Estimates, from a fitted model

It is known that Li2Cu0.925Y0.04Fe0.01O2 has an ML-estimated band gap of 2.2 eV. Short answer: ML-estimated energy gap of SrYb2MnO5 is 3.25 eV.